Compound; Symmetry; Functional; Effective mass of electrons [mₑ]
monoclinic C11H10Cl2N2; #9; ML-r2SCAN+rVV10; 6
triclinic Ge6H23C13N5O6; #1; ML-r2SCAN+rVV10; 4
trigonal Br6 Mn1 Rb1 Sb1; #149; ML-r2SCAN+rVV10; 1.4
Ca3Mg5Ge8H2O26; C2/m; ML-r2SCAN; 0.5
HfPdS4; C2/m; ML-r2SCAN+rVV10; 0.6
K2CdGe2O6; C2221; ML-r2SCAN; 0.4
cubic F1 Na3 Se1; #221; ML-r2SCAN; 0.3
tetragonal Cs2 F5 Np1 O1; #107; ML-r2SCAN; 35